Estimates for ideal, clean interfaces

Within ML-predicted r2SCAN+rVV10, Fm-3m Cu(100) on Fm-3m SrCl2(111) (remark: this method failed a lab check: work of separation) is found to have a W$_{sep}$ of 0.47 J/m2.

orthorhombic V$_{3}$B$_{4}$(110)/hexagonal TaB$_{2}$(10$\bar{1}$2) was studied in ML-predicted r2SCAN+rVV10, where its W$_{sep}$ equals 4.1 J/m2.

tetragonal VNi$_{3}$(101)/cubic V(110) was studied in ML-predicted r2SCAN+rVV10, where its W$_{sep}$ equals 5.26 J/m2.

hexagonal Cr$_{2}$AlC(10$\bar{1}$0)/cubic NdS(100) was studied in ML-predicted r2SCAN+rVV10, where its W$_{sep}$ equals 1.2 J/m2.

Within ML-predicted r2SCAN+rVV10, Fddd TiGe2(010) on Cmcm YSi(001) is found to have a W$_{sep}$ of 1.92 J/m2.

Within ML-predicted r2SCAN+rVV10, trigonal TiTe$_{2}$(0001)/hexagonal Ti$_{5}$Si$_{3}$(0001) is found to have a W$_{sep}$ of 1.69 J/m2.

Within ML-predicted r2SCAN+rVV10, hexagonal Os(0001)/rhombohedral KYS$_{2}$(0001) (remark: this method failed a lab check: work of separation) is found to have a W$_{sep}$ of 0.43 J/m2.

Within ML-predicted r2SCAN+rVV10, cubic YPtSb(110)/tetragonal ZnSnP$_{2}$(110) is found to have a W$_{sep}$ of 1.39 J/m2.

Within ML-predicted r2SCAN+rVV10, cubic LaSe(100)/cubic ThP(100) is found to have a W$_{sep}$ of 1.8 J/m2.

Within ML-predicted r2SCAN+rVV10, trigonal Te(10$\bar{1}$0)/tetragonal YPO$_{4}$(100) is found to have a W$_{sep}$ of 0.33 J/m2.

Within ML-predicted r2SCAN+rVV10, cubic Co$_{2}$MnSn(100)/tetragonal CoGa$_{3}$(001) is found to have a W$_{sep}$ of 4.03 J/m2.

Within ML-predicted r2SCAN+rVV10, I41/amd CaCrO4(100) on P42/mnm MgF2(100) is found to have a W$_{sep}$ of 0.34 J/m2.

cubic ZnGa$_{2}$O$_{4}$(110)/cubic K$_{2}$Te(110) was studied in ML-predicted r2SCAN+rVV10, where its W$_{sep}$ equals 0.93 J/m2.

cubic Al(110)/hexagonal Sr(10$\bar{1}$1) was studied in ML-predicted r2SCAN+rVV10, where its W$_{sep}$ equals 1.68 J/m2.

the Cu$_{3}$Au(111)/corundum-structured In$_{2}$O$_{3}$(11$\bar{2}$0) interface was studied in ML-predicted r2SCAN+rVV10 (remark: this method failed a lab check: a work of adhesion's change between two substrates), where its W$_{sep}$ equals 1.29 J/m2.

Within ML-predicted r2SCAN+rVV10, Pm-3m TiRu(100) on I-43m Ca4Al6O13(100) (remark: this method failed a lab check: work of separation) is found to have a W$_{sep}$ of 2.44 J/m2.

orthorhombic LaInO$_{3}$(100)/cubic Li$_{2}$S(110) was studied in ML-predicted r2SCAN+rVV10, where its W$_{sep}$ equals 1.24 J/m2.

cubic PbSe(111)/cubic BeSe(111)A was studied in ML-predicted r2SCAN+rVV10, where its W$_{sep}$ equals 0.44 J/m2.

Within ML-predicted r2SCAN+rVV10, cubic Ta(110)/tetragonal TiAl(110) is found to have a W$_{sep}$ of 4.09 J/m2.

orthorhombic Ti$_{3}$B$_{4}$(001)/cubic La$_{2}$Hf$_{2}$O$_{7}$(110) was studied in ML-predicted r2SCAN+rVV10 (remark: this method failed a lab check: work of separation), where its W$_{sep}$ equals 0.92 J/m2.

cubic C(111)/hexagonal LaBr$_{3}$(10$\bar{1}$0) was studied in ML-predicted r2SCAN+rVV10, where its W$_{sep}$ equals 0.4 J/m2.

tetragonal Mo$_{5}$Si$_{3}$(101)/tetragonal TiH$_{2}$(101) was studied in ML-predicted r2SCAN+rVV10, where its W$_{sep}$ equals 2.92 J/m2.

cubic Au(110)/cubic Rb$_{2}$TeCl$_{6}$(110) was studied in ML-predicted r2SCAN+rVV10 (remark: this method failed a lab check: work of separation), where its W$_{sep}$ equals 0.34 J/m2.

tetragonal NbIr(101)/hexagonal BaAgSb(0001) was studied in ML-predicted r2SCAN+rVV10 (remark: this method failed a lab check: work of separation), where its W$_{sep}$ equals 0.79 J/m2.